Estimated by a model fitted to DFT

| Formula | Theory | Remark | Ideal work of separation [J/m^2] |
|---|---|---|---|
| cubic SrTl (111)/spinel ZnCr2O4 (111) | ML-predicted r²SCAN+rVV10 | this method failed a lab check: work of separation | 2.4 |